Estimated by a model fitted to DFT

At the ML-estimated r2SCAN+rVV10 level, I41md NbAs(001) on P6/mmm YCo5(0001) shows an interface separation energy of 4.03 J/m^2.
At the ML-estimated r2SCAN+rVV10 level, bcc Li(110) covered by orthorhombic IrGe(001) shows an interface separation energy of 2.58 J/m^2.
According to ML-estimated r2SCAN+rVV10, CrB-type NiB(111) covered by hexagonal Tc(10-10) has an interface separation energy of 4.39 J/m^2.
According to ML-estimated r2SCAN+rVV10, orthorhombic Co2Si(100) covered by α2-Ti3Al(10-10) has an interface separation energy of 5.47 J/m^2.
At the ML-estimated r2SCAN+rVV10 level, bcc Cs(110) covered by pyrochlore Bi2Ru2O7(100) shows an interface separation energy of 1.76 J/m^2.
At the ML-estimated r2SCAN+rVV10 level, P63/mmc V2AlC(0001) on Fm-3m NiO(100) (remark: this method failed a lab check: work of separation) shows an interface separation energy of 1.64 J/m^2.
At the ML-estimated r2SCAN+rVV10 level, Fm-3m LaSe(100) on P4/mmm Sr2Nb5O9(001) shows an interface separation energy of 2.11 J/m^2.
At the ML-estimated r2SCAN+rVV10 level, tetragonal ZnGeAs2(100) covered by tetragonal Ta2B(001) (remark: this method failed a lab check: work of separation) shows an interface separation energy of 2.83 J/m^2.